Machine-learning estimates, not calculations

Calculations on Be on Hf's site next to Nb on Hf's site in monoclinic HfO2 [P21/c] with ML-estimated HSE06 (remark: shallow levels aren't counted) yield a -2/-3 thermodynamic level below the CBM of 0.73 eV.